MgCd7Ga8P8S8 [P1], (Ga_Cd + Cd_Ga) defect complex, charge: 0 by ML-r2SCAN -> energy to exchange two nearby atoms 0.32 eV
ZrZnSc2 [P4/nmm], Zn and Sc on each other's sites, charge: 0 by ML-r2SCAN -> energy to exchange two nearby atoms 1.23 eV